Machine-learning estimates, not calculations

At the ML-estimated HSE06 level, the nearest-neighbour configuration of a single Ni interstitial and Sr on the La sublattice in rhombohedral LaAlO3 (R-3c) (remark: shallow levels aren't counted) shows an energy of the 0/-1 transition above the valence band top of 3.7 eV.